melt-quenched amorphous Y0.52Si0.34La0.14O1.67 by an ML model of a learned potential -> density (d) 4.6 g/cm3